InH₂CdN₅ (P2₁/c, No. 14)
functional: ML-r²SCAN+rVV10
mean electron mass: 0.48 m_e

K3Be2PaO6 (P-3m1)
functional: ML-r²SCAN
mean electron mass: 2.46 m_e

Y₂MgTe₄ (R3̄m, No. 166)
functional: ML-r²SCAN+rVV10
mean electron mass: 0.54 m_e

AgPtScO₄ (Imma, No. 74)
functional: ML-r²SCAN
mean electron mass: 0.76 m_e

Rb₂MgPt₂O₆ (C2/m, No. 12)
functional: ML-r²SCAN+U
mean electron mass: 1.93 m_e

Sr₃B₆O₁₁(OH)₂ (Pc, No. 7)
functional: ML-r²SCAN
mean electron mass: 0.62 m_e

BaSn(OH)₆ (C2/c, No. 15)
functional: ML-r²SCAN
mean electron mass: 0.46 m_e

LaK₂BiO₂S₂ (P4mm, No. 99)
functional: ML-r²SCAN
mean electron mass: 0.36 m_e

Ca5Al4As2O8 (P2)
functional: ML-HSE06 with spin-orbit coupling where it matters, over all directions
mean electron mass: 0.42 m_e

MgIn₆PuO₁₂ (P1̄, No. 2)
functional: ML-r²SCAN+U
mean electron mass: 4.1 m_e

Pb₂ZrF₈ (Pnma, No. 62)
functional: ML-r²SCAN
mean electron mass: 3.0 m_e

Ca₃ZnO₄ (P4/mmm, No. 123)
functional: ML-r²SCAN
mean electron mass: 0.40 m_e